# A fitted model's guesses

With ML-r2SCAN meta-GGA, we obtain for SeB2S4 [Cccm] an energy of formation of -0.31 eV/atom.

Calculations on BaSe2 [I4/mcm] with ML-r2SCAN and r2SCAN+rVV10 yield an electronic permittivity of 5.85.